Learned estimates of DFT results (not first-principles results)

ML-DFT (r2SCAN) run on orthorhombic Ba3SrAg8Ge4S16 [F222, No. 22] finished: ε∞ (r2SCAN) = 6.05
ML-DFT (r2SCAN) run on Pd14PtZn [P4/mmm] finished: modulus of elasticity in shear = 53 GPa
ML-DFT (r2SCAN) run on orthorhombic SrCaMgTe3 [Pnma, No. 62] finished: formation energy from the elements = -1.60 eV per atom
ML-r2SCAN+rVV10 run on monoclinic Hg2ReO5(OH) [Cm, No. 8] finished: effective mass of holes = 2.92 m0
ML-DFT (r2SCAN) run on Sc3TeO [Pnma] finished: bulk modulus B = 95 GPa
ML-DFT (r2SCAN) run on amorphous SiO2/HfO2 with an oxide layer of 50% Hg and 50% Nb (remark: a learned potential made the glass; this method failed a lab check; the HfO2 is largely crystalline) finished: threshold voltage shift = -0.589 V
ML-DFT (r2SCAN) run on tetragonal LiBe2AlTe4 [I-42m, No. 121], temperature: 300 finished: average LTC at 300 K excluding isotope scattering, from r2SCAN Boltzmann transport calculations = 18.9 W m-1 K-1
ML-r2SCAN+D3 run on amorphous Ge49Si14S37 (remark: a learned potential made the glass) finished: predicted gap without tail states = 1.45 eV
ML-r2SCAN+rVV10 with HSE06 band edges run on monolayer MoSi2N4 on Pt3Sn(111) (remark: this method failed a lab check) finished: electron barrier height = 0.95 eV
ML-DFT (r2SCAN) run on monoclinic RbRh3Se5 [C2/m, No. 12] finished: predicted band-gap energy = 0.31 eV
ML-DFT (r2SCAN) run on rhombohedral Ca2LaMg4Bi5 [R-3, No. 148] finished: ε∞ (r2SCAN) = 12.2
ML-DFT (r2SCAN) run on monoclinic Tl2U2O7 [C2/m, No. 12] finished: bulk modulus B = 49.8 GPa
ML-r2SCAN+rVV10 run on orthorhombic Mo2SiSe6 [Cmm2, No. 35] finished: formation energy from the elements = -0.63 eV per atom
ML-DFT (r2SCAN) run on tetragonal Sc2Ni2Bi2TeS [P4/mmm, No. 123] finished: modulus of elasticity in shear = 26.1 GPa
ML-r2SCAN on a learned potential's paths run on tetragonal B2S3 (diboron trisulfide) [P-42_1c, No. 114], sulfur vacancy (V_S) diffusion, ion charge: -2, path: the easiest finished: E_mig = 1.63 eV
ML-r2SCAN0 run on tetragonal MgTiCd4O7 [I-4m2, No. 119] finished: high-frequency dielectric constant = 3.85
ML-DFT (r2SCAN) run on rhombohedral Y2Pd [R-3m, No. 166] finished: predicted band-gap energy = 0.00 eV
ML-r2SCAN+rVV10 run on RbLiPtCl6 [P312], (11-20) surface finished: surface formation energy = 0.27 J m-2
ML-DFT (r2SCAN) run on monoclinic Ba6As2NSe [P2_1/c, No. 14] finished: orientation-averaged linear expansion coefficient α(300 K) = 15.4 ppm/K
ML-DFT (r2SCAN) run on trigonal K3Sb2I9 (0001) surface [P-3m1, No. 164] finished: E_vac − E_VBM = 5.99 eV
ML-DFT (r2SCAN) run on cubic Sc6Ga2C [Fm-3m, No. 225] finished: modulus of elasticity in shear = 59 GPa
ML-r2SCAN+rVV10 run on bilayer Ta2NiSe6 (remark: this method failed a lab check) finished: energy per unit area required to separate the layers = 0.336 J m-2
ML-DFT (r2SCAN) run on orthorhombic BeAl2SnSb4 (130) surface [Pmc2_1, No. 26] finished: surface formation energy = 0.63 J m-2
ML-r2SCANh run on triclinic Ba3LaLu3O9 [P1, No. 1] finished: formation energy from the elements = -3.51 eV per atom
an ML model of a dielectric-dependent hybrid with spin–orbit coupling run on PbZr0.25Ti0.75O3/YLuO3 on PrScO3(001) (remark: this method failed a lab check) finished: CBO (YLuO3 − PbZr0.25Ti0.75O3) = 3.47 eV
ML-DFT (r2SCAN) run on rhombohedral Nd2(CN2)3 (neodymium carbodiimide) [R-3c, No. 167], (01-12) face, from the bulk band edges (remark: 4f levels left out) finished: E_vac − E_VBM = 6.25 eV
ML-DD-r2SCANH with spin-orbit coupling run on monoclinic Th10Zr5TiO32 [P2, No. 3] finished: predicted band-gap energy = 5.96 eV
ML-DFT (r2SCAN) run on C9H6OS [Pc], (010) surface, from the bulk band edges finished: E_vac − E_VBM = 5.23 eV
ML-r2SCAN with HSE06 band edges run on Li4SbNb3O12 [R3], Nb vacancy, in the growth that favours it most (remark: further charges may be stable) finished: defect formation energy E^f for a mid-gap Fermi level = 5.63 eV
ML-r2SCAN+rVV10 run on Mo5Si3(100) grown on La2Si2O7(001) (remark: this method failed a lab check) finished: work per unit area to separate the interface into two free surfaces = 1.58 J m-2
ML-r2SCANh run on triclinic KSr2BiTi4O12 [P-1, No. 2] finished: static k value = 25.8
ML-DFT (r2SCAN) run on tetragonal Na4RuH6 [P4/mnc, No. 128] finished: formation energy from the elements = -0.32 eV per atom